Predictions of a model fitted to DFT for real and hypothetical materials:

ML molybdenum disulfide/gallium(010) interface by ML-r²SCAN+rVV10 with HSE06 band edges (remark: this method failed a lab check) → Schottky barrier Φ_n 0.53 eV
ML zirconium disulfide/rhodium(110) interface by ML-r²SCAN+rVV10 with HSE06 band edges (remark: this method failed a lab check) → Schottky barrier Φ_n 0.65 eV